Zn6In6Sn in P-421c was studied in ML-r2SCAN, where its bulk modulus B equals 54 GPa.

Within ML-r2SCAN, Nb2TlCr2CdC12 in P6/mmm is found to have a bulk modulus B of 98 GPa.

Within ML-r2SCAN, intermetallic GaIr4Au5 in P4/mmm is found to have a bulk modulus B of 202 GPa.

V2C2N3H3F5 in C2/c was studied in ML-r2SCAN, where its bulk modulus B equals 40 GPa.

the scandium aluminum telluride ScAl3Te6 in Fm-3m was studied in ML-r2SCAN+rVV10, where its bulk modulus B equals 50 GPa.

the tantalum thallium carbide Ta3TlC in Pm-3m was studied in ML-r2SCAN, where its bulk modulus B equals 213 GPa.

intermetallic Cu8Au in I4/mmm was studied in ML-r2SCAN, where its bulk modulus B equals 163 GPa.

Within ML-r2SCAN+U, LaFeSbO5 in P1 is found to have a bulk modulus B of 127 GPa.

Within ML-r2SCAN, WMo2In in Ama2 is found to have a bulk modulus B of 229 GPa.

Ca11Al8Cu4Ni4Bi2 in C2/c was studied in ML-r2SCAN, where its bulk modulus B equals 53 GPa.

Within ML-r2SCAN, Ba4HfGe3O12 in I-4m2 is found to have a bulk modulus B of 111 GPa.

Hg4CdSe5 in I-4m2 was studied in ML-r2SCAN+rVV10, where its bulk modulus B equals 54 GPa.

the titanium molybdenum germanide TiMo2Ge in Fm-3m was studied in ML-r2SCAN, where its bulk modulus B equals 212 GPa.

Within ML-r2SCAN+rVV10, AgGe2Cl5 in C2/c is found to have a bulk modulus B of 13 GPa.

the strontium scandium oxide Sr2Sc2O5 in Ima2 was studied in ML-r2SCAN, where its bulk modulus B equals 116 GPa.

Within ML-r2SCAN+rVV10, the ruthenium iridium selenide RuIrSe4 in P2/m is found to have a bulk modulus B of 84 GPa.

the titanium niobium aluminum carbide TiNbAlC in P63mc was studied in ML-r2SCAN, where its bulk modulus B equals 166 GPa.

Within ML-r2SCAN, Pu8As4Te3 in P-1 is found to have a bulk modulus B of 53 GPa.

Within ML-r2SCAN, Ni5TeAs in P4/mmm is found to have a bulk modulus B of 162 GPa.

Within ML-r2SCAN, SrHf2Zr4Cd6Sn2 in C2/m is found to have a bulk modulus B of 79 GPa.

Within ML-r2SCAN, the lanthanum rhodium copper antimonide La2Rh4CuSb3 in R-3m is found to have a bulk modulus B of 125 GPa.

C17H16O3S in P-1 was studied in ML-r2SCAN+rVV10, where its bulk modulus B equals 10 GPa.

intermetallic RuRh4Pt7 in P-3m1 was studied in ML-r2SCAN, where its bulk modulus B equals 272 GPa.

AuGeGa in C2 was studied in ML-r2SCAN+rVV10, where its bulk modulus B equals 79 GPa.